Q: What does ML-r²SCAN give for amorphous Si57Al18Ta18Fe7 (remark: a learned potential made the glass)?
A: The formation energy is -0.03 eV/atom.